Estimated by a model fitted to DFT

{"formula": "diamond cubic Si", "sg": "Fd-3m", "case": "Fe atom at an interstitial site paired with a Si_i interstitial", "xc": "ML-predicted HSE06", "binding energy (attraction positive) for Fe_i(0) + Si_i(-1) → Fe_i–Si_i(-1) [eV]": 1.55}
{"formula": "wurtzite GaN", "sg": "P63mc", "case": "one Fe atom in an interstitial position with the In-on-Ga substitution as its nearest neighbour", "xc": "surrogate HSE06", "fixed-charge binding energy for In_Ga(0) + Fe_i(0) → In_Ga–Fe_i(0) [eV]": 0.1}
{"formula": "4H-SiC", "case": "single C interstitial immediately neighbouring Ni at an interstitial site", "xc": "estimated HSE06", "neutral-state association energy [eV]": 1.6}
{"formula": "monoclinic HfO2", "case": "C on the Hf site paired with a Fe atom occupying a Hf site", "xc": "ML-HSE06", "fixed-charge binding energy for C_Hf(+3) + Fe_Hf(+1) → C_Hf–Fe_Hf(+4) [eV]": -0.05}
{"formula": "alpha-Al2O3", "case": "nearest-neighbor pair of a missing aluminum atom and carbon at an oxygen site", "xc": "ML-estimated HSE06", "binding energy with the Fermi level at mid-gap [eV]": 1.28}
{"formula": "monoclinic ZrO2", "case": "Se on O's site next to Zn on Zr's site", "xc": "estimated HSE06", "binding energy, neutral complex from neutral partners [eV]": 3.23}